Rough figures, taken from calculations and perturbed at random

Formula & Space group & System & Functional & Result \\
\hline
polar orthorhombic HfO2 & - & magnesium in place of one hafnium atom paired with tantalum replacing a hafnium atom & approximate HSE06 & ε(-1/-2) referenced to the valence band edge 5.05 eV \\
wurtzite AlN & - & Ga_Al-Li_Al complex & approximate HSE06 & +1/0 level relative to the VBM 0.4 eV \\
α-quartz SiO2 & - & Zr_Si-Zr_Si complex & approximate HSE06 & 0/-1 thermodynamic level (from VBM) 6.4 eV \\
C & Fd-3m & Sn occupying one C site directly beside a vacancy on the C sublattice & approximate HSE06 & position of the +1/0 level above the VBM 1.22 eV \\